Machine-learning estimates for materials that may not exist (not first-principles results):

According to ML-DFT (r2SCAN), amorphous C37B29Ni34 (remark: a learned potential made the glass) has a per-atom formation energy of 0.26 eV/atom. At the ML-r²SCAN+rVV10 level, amorphous 63Ta₂O₅–37B₂O₃ (mol%) (remark: a learned potential made the glass) shows a per-atom formation energy of -2.85 eV/atom.